Estimates, from a fitted model

Columns: ML-estimated melting point [K]; ML-estimated room-temperature thermal conductivity [W/(m K)]; ML-estimated isotropic shear modulus [GPa]
AgTbF₄: 1157 1.40 27.8
BC₂I₅: 456 1.55 5.4
CoI₃: 564 1.08 8.1
Ni0.93S0.97Se0.03: 1351 10.4 52
Mg₂SiS₄: 1506 2.45 32.6
K₆Li₃In₃B₂S₁₂: 916 0.94 10.2
K0.5Cs0.5Cl: 924 1.38 8.5
Li₈CeTe₆: 1203 1.57 16.2
La3Sn11: 1165 21.9 23.2
Rb₂HfCl₆: 1057 0.88 8.0
AgSe3Sb2Br (F-43m): 716 0.374 11.4
ReP₂ (P6₃/mmc, hexagonal): 1943 25.3 137
AuI₃ (Cmcm, orthorhombic): 511 0.70 6.9
Mn11Ge8: 1208 3.78 66
Ba₂CuSe₃: 1427 0.93 21.5
CdTe₂O₄: 1052 1.61 20.4
Si₃B₂: 1378 25.8 107
LiI5Pb2: 705 0.338 8.0
ScInO₃ (Pnma, orthorhombic): 2263 6.7 78
Cs₃CeI₆: 915 0.481 5.2
Pd₀.₁₅Pt₀.₈₅: 1886 59 64
BaIn₂GeSe₆: 1162 0.54 16.6
BaAl₂GeO₆: 1837 2.88 58
Rb₃LaCdI₈: 793 0.298 6.3